Q: What does ML-DFT (r2SCAN) give for Sc3Pt3GeSi2 in No. 189?
A: The lowest principal unscreened plasma frequency is 2.81 eV.

Task: estimate the ML-DFT (r2SCAN) result for ordered AuZn0.75Mg0.25 in No. 139.
Answer: lowest principal unscreened plasma frequency 8.52 eV

Q: What does ML-DFT (r2SCAN) give for Sc4SiTeSb2 in P2/m?
A: The lowest principal unscreened plasma frequency is 2.29 eV.

Task: estimate the ML-DFT (r2SCAN) result for NbNi12Al3 in No. 123.
Answer: lowest principal unscreened plasma frequency 1.79 eV

Q: What does ML-DFT (r2SCAN) give for ScNi2Ga2 in No. 44?
A: The lowest principal unscreened plasma frequency is 3.04 eV.

Task: estimate the ML-DFT (r2SCAN) result for Y3GeGa2 in No. 164.
Answer: lowest principal unscreened plasma frequency 3.68 eV

Task: estimate the ML-DFT (r2SCAN) result for Fe6MnSm in No. 123.
Answer: lowest principal unscreened plasma frequency 3.21 eV

Task: estimate the ML-r2SCAN+rVV10 result for BaNiSeP in No. 129.
Answer: lowest principal unscreened plasma frequency 0.71 eV

Q: What does ML-r2SCAN+rVV10 give for NdAlBi2 in No. 140?
A: The lowest principal unscreened plasma frequency is 1.98 eV.

Q: What does ML-DFT (r2SCAN) give for Zr4SnSi7 in P-1?
A: The lowest principal unscreened plasma frequency is 2.33 eV.

Q: What does ML-DFT (r2SCAN) give for Hf4Cr in No. 87?
A: The lowest principal unscreened plasma frequency is 2.70 eV.

Q: What does ML-DFT (r2SCAN) give for Y3CoPt2 in No. 65?
A: The lowest principal unscreened plasma frequency is 4.27 eV.

Task: estimate the ML-DFT (r2SCAN) result for Mg4Al3Ag4Ru3Au12 in No. 123.
Answer: lowest principal unscreened plasma frequency 3.57 eV

Task: estimate the ML-DFT (r2SCAN) result for LaNi2PtB in No. 74.
Answer: lowest principal unscreened plasma frequency 2.20 eV

Q: What does ML-DFT (r2SCAN) give for RhIrIn6 in No. 65?
A: The lowest principal unscreened plasma frequency is 4.36 eV.

Q: What does ML-DFT (r2SCAN) give for AgAu8Ge2 in No. 12?
A: The lowest principal unscreened plasma frequency is 4.71 eV.

Task: estimate the ML-DFT (r2SCAN) result for V5Rh4Cu in No. 123.
Answer: lowest principal unscreened plasma frequency 3.52 eV

Q: What does ML-DFT (r2SCAN) give for La6Al6Cu5AgSn3Au12 in No. 166?
A: The lowest principal unscreened plasma frequency is 2.70 eV.

Q: What does ML-DFT (r2SCAN) give for RuIr2Ga in No. 123?
A: The lowest principal unscreened plasma frequency is 5.86 eV.

Q: What does ML-DFT (r2SCAN) give for SrZnGaGeRh in No. 8?
A: The lowest principal unscreened plasma frequency is 3.71 eV.

Task: estimate the ML-DFT (r2SCAN) result for ZrVIrC in No. 164.
Answer: lowest principal unscreened plasma frequency 2.56 eV

Task: estimate the ML-DFT (r2SCAN) result for V22InPd in No. 166.
Answer: lowest principal unscreened plasma frequency 2.04 eV

Task: estimate the ML-DFT (r2SCAN) result for SrAgBa in Imm2.
Answer: lowest principal unscreened plasma frequency 2.58 eV

Q: What does ML-r2SCAN+rVV10 give for Cs2La4CCl2 in No. 12?
A: The lowest principal unscreened plasma frequency is 1.02 eV.